These calculated values have been blurred a little, so none is exact

With approximate hybrid DFT (HSE06), we obtain for a complex of a Ti atom occupying a Zr lattice site and a F atom occupying an O lattice site in m-zirconia a pairing energy (neutral pair from neutral constituents, positive = bound) of 1.88 eV.